{"compound": "AgIn2AsS2", "space_group": "I-4m2", "system": "H on S's site", "method": "ML-HSE06", "remark": "further charges may be stable", "(0/1+) CTL above the VBM [eV]": 0.73}
{"compound": "monoclinic CaLaAgTe3", "space_group": "P2_1/m", "system": "substitutional iridium impurity at the silver site (Ir_Ag)", "method": "ML-HSE06", "remark": "further charges may be stable", "(0/1+) CTL above the VBM [eV]": 0.56}
{"compound": "tetragonal BiVO4", "space_group": "I4_1/a", "system": "substitutional fluorine impurity at the oxygen site (F_O)", "method": "ML-HSE06", "remark": "further charges may be stable", "(0/1+) CTL above the VBM [eV]": 1.89}
{"compound": "orthorhombic MgSi2Ge4PtN8", "space_group": "Pmmm", "system": "substitutional antimony impurity at the germanium site (Sb_Ge)", "method": "ML-r2SCAN with HSE06 band edges", "remark": "further charges may be stable", "(0/1+) CTL above the VBM [eV]": 1.62}
{"compound": "orthorhombic SrCo2O4", "space_group": "Pnma", "system": "missing oxygen atom (v_O)", "method": "ML-r2SCAN with HSE06 band edges", "remark": "further charges may be stable", "(0/1+) CTL above the VBM [eV]": 1.89}
{"compound": "Rb3LiPb4", "space_group": "Cmcm", "system": "Rb vacancy", "method": "ML-r2SCAN with HSE06 band edges", "remark": "further charges may be stable", "(0/1+) CTL above the VBM [eV]": 0.01}
{"compound": "triclinic Ba(AsF6)2", "space_group": "P1", "system": "substitutional carbon impurity at the arsenic site (C_As)", "method": "ML-r2SCAN+rVV10 with HSE06 band edges", "remark": "further charges may be stable", "(0/1+) CTL above the VBM [eV]": 1.62}
{"compound": "monoclinic LiInF4", "space_group": "C2/c", "system": "substitutional sulfur impurity at the fluorine site (S_F)", "method": "ML-r2SCAN with HSE06 band edges", "remark": "further charges may be stable", "(0/1+) CTL above the VBM [eV]": 3.50}
{"compound": "orthorhombic NaCuMgTe2", "space_group": "Imm2", "system": "sodium-on-copper antisite (Na_Cu)", "method": "ML-r2SCAN with HSE06 band edges", "remark": "further charges may be stable", "(0/1+) CTL above the VBM [eV]": 0.01}
{"compound": "tetragonal BaZrO3", "space_group": "I4/mcm", "system": "substitutional chlorine impurity at the oxygen site (Cl_O)", "method": "ML-HSE06", "remark": "further charges may be stable", "(0/1+) CTL above the VBM [eV]": 4.73}
{"compound": "cubic Y3Ag3Sb4", "space_group": "I-43d", "system": "antimony interstitial (Sb_i)", "method": "ML-r2SCAN with HSE06 band edges", "remark": "further charges may be stable", "(0/1+) CTL above the VBM [eV]": 0.72}
{"compound": "rhombohedral HgCd2O3", "space_group": "R-3m", "system": "interstitial hydrogen (H_i)", "method": "ML-HSE06", "remark": "further charges may be stable", "(0/1+) CTL above the VBM [eV]": 1.33}